Machine-learning estimates, not calculations

- Ho(0001) on a Ti2GaC(0001) substrate: ML-estimated r2SCAN+rVV10 work of separation (WoS) 3.3 J/m^2
- Zr5Si3(10-10) on a GaAs(110) substrate: ML-estimated r2SCAN+rVV10 (remark: this method failed a lab check: work of separation) work of separation (WoS) 2.4 J/m^2
- I4/m Nb5Se4(110) on P63/mmc MnAs(10-10): ML-estimated r2SCAN+rVV10 work of separation (WoS) 0.8 J/m^2
- Pt(001) on SnO2(110) (rutile structure): ML-estimated r2SCAN+rVV10 (remark: this method failed a lab check: a work of adhesion's change between two substrates) interfacial cleavage energy 1.7 J/m^2